Estimates for ideal, clean interfaces

Compound, Theory, Remark, Ideal work of separation [J/m2]
niobium nitride (10-11) [P-6m2]/aluminum antimonide (111)A [F-43m], ML-predicted r2SCAN+rVV10, this method failed a lab check: work of separation, 2.26